Machine-learning estimates, not calculations

| crystal | case | theory | result |
|---|---|---|---|
| 4H-SiC | one Co atom in place of a host Si atom with As occupying one Si site as its nearest neighbour | surrogate HSE06 | binding energy of the complex formed via As_Si(+1) + Co_Si(-2) → As_Si–Co_Si(-1) 0.82 eV |
| monoclinic HfO2 | first-neighbour pair formed by Cd substituting for Hf and S on the O sublattice | ML-predicted HSE06 | defect-pair binding energy for Cd_Hf(-2) + S_O(0) → Cd_Hf–S_O(-2) 0.81 eV |